Estimated by a model fitted to DFT

{"compound": "Fm-3m PaN(111) on P63mc InN(0001)B", "method": "ML-r2SCAN+rVV10", "remark": "this method failed a lab check: work of separation", "ideal work of separation [J m-2]": 6.57}
{"compound": "VTc (100)/LiF (100)", "method": "ML-r2SCAN+rVV10", "remark": "this method failed a lab check: work of separation", "ideal work of separation [J m-2]": 0.45}
{"compound": "Cr (100)/Sc2C (01-11)", "method": "ML-r2SCAN+rVV10", "ideal work of separation [J m-2]": 2.39}
{"compound": "Sr2NI (0001)/CaHI (001)", "method": "ML-r2SCAN+rVV10", "ideal work of separation [J m-2]": 0.15}
{"compound": "Ni3Se2 (10-11)/Ni3Sn4 (001)", "method": "ML-r2SCAN+rVV10", "ideal work of separation [J m-2]": 1.34}
{"compound": "W2C (101)/PdTe (0001)", "method": "ML-r2SCAN+rVV10", "ideal work of separation [J m-2]": 3.54}
{"compound": "WSi2 (001)/Os (0001) interface", "method": "ML-r2SCAN+rVV10", "remark": "this method has passed no lab check, and failed one on pairs that react", "ideal work of separation [J m-2]": 4.66}
{"compound": "Ru2Si (010)/α-W (110)", "method": "ML-r2SCAN+rVV10", "ideal work of separation [J m-2]": 5.48}
{"compound": "Pd (111)/LiF (100)", "method": "ML-r2SCAN+rVV10", "remark": "this method failed a lab check: work of separation", "ideal work of separation [J m-2]": 0.45}
{"compound": "Pnma Ni3B(011) on R-3c Ti2O3(01-12)", "method": "ML-r2SCAN+rVV10", "ideal work of separation [J m-2]": 2.57}
{"compound": "P63/mmc Mo2GaC(0001) on Fm-3m PrH2(110)", "method": "ML-r2SCAN+rVV10", "ideal work of separation [J m-2]": 2.68}
{"compound": "cubic CdSe (110)/Sc2Te3 (001)", "method": "ML-r2SCAN+rVV10", "ideal work of separation [J m-2]": 0.9}
{"compound": "Nb2Se3 (10-1)/Rb2PtCl6 (110)", "method": "ML-r2SCAN+rVV10", "remark": "this method failed a lab check: work of separation", "ideal work of separation [J m-2]": 0.48}
{"compound": "Ti3Se4 (10-10)/Pd2Si (10-10)", "method": "ML-r2SCAN+rVV10", "ideal work of separation [J m-2]": 1.78}
{"compound": "Co2MnGe (110)/Cu2GeSe3 (010)", "method": "ML-r2SCAN+rVV10", "remark": "this method failed a lab check: work of separation", "ideal work of separation [J m-2]": 2.03}
{"compound": "Co2MnGe (110)/Al (110)", "method": "ML-r2SCAN+rVV10", "ideal work of separation [J m-2]": 3.42}
{"compound": "BaSe3 (100)/BeO (10-10)", "method": "ML-r2SCAN+rVV10", "ideal work of separation [J m-2]": 0.5}
{"compound": "I4/mmm TiAl3(001) on R-3m AgScO2(0001)", "method": "ML-r2SCAN+rVV10", "remark": "this method failed a lab check: work of separation", "ideal work of separation [J m-2]": 2.41}
{"compound": "Ga(010) on MgWO4(−111) (wolframite structure)", "method": "ML-r2SCAN+rVV10", "remark": "this method failed a lab check: a work of adhesion's change between two substrates", "ideal work of separation [J m-2]": 0.67}
{"compound": "NiGe (101)/Ir (111)", "method": "ML-r2SCAN+rVV10", "ideal work of separation [J m-2]": 4.08}
{"compound": "W5Si3 (100)/BeS (100)", "method": "ML-r2SCAN+rVV10", "remark": "this method failed a lab check: work of separation", "ideal work of separation [J m-2]": 1.82}
{"compound": "LaZn (110)/ZnGeP2 (100)", "method": "ML-r2SCAN+rVV10", "remark": "this method failed a lab check: work of separation", "ideal work of separation [J m-2]": 2.31}
{"compound": "Ti2O (0001)/La2O2S (01-11)", "method": "ML-r2SCAN+rVV10", "remark": "this method failed a lab check: work of separation", "ideal work of separation [J m-2]": 1.85}
{"compound": "NbSe2 (0001)/FeGa3 (111)", "method": "ML-r2SCAN+rVV10", "remark": "this method failed a lab check: work of separation", "ideal work of separation [J m-2]": 1.25}
{"compound": "V2AlC (0001)/SmRh (111)", "method": "ML-r2SCAN+rVV10", "ideal work of separation [J m-2]": 3.95}
{"compound": "Pd3S (001)/Pd (100)", "method": "ML-r2SCAN+rVV10", "ideal work of separation [J m-2]": 2.74}
{"compound": "ScB2 (0001)/Rb2TeCl6 (111)", "method": "ML-r2SCAN+rVV10", "remark": "this method failed a lab check: work of separation", "ideal work of separation [J m-2]": 2.72}
{"compound": "ZnCr2O4 (100)/PtGeSe (010)", "method": "ML-r2SCAN+rVV10", "ideal work of separation [J m-2]": 1.26}
{"compound": "Fe3Al2Si4 (010)/Ag (110)", "method": "ML-r2SCAN+rVV10", "ideal work of separation [J m-2]": 2.25}
{"compound": "NbFeSb (110)/CuRhO2 (01-12)", "method": "ML-r2SCAN+rVV10", "ideal work of separation [J m-2]": 2.84}
{"compound": "CuMnAs (001)/Co2MnSi (211)", "method": "ML-r2SCAN+rVV10", "ideal work of separation [J m-2]": 3.3}
{"compound": "NbB2 (10-11)/Ir3Ge7 (110)", "method": "ML-r2SCAN+rVV10", "ideal work of separation [J m-2]": 2.39}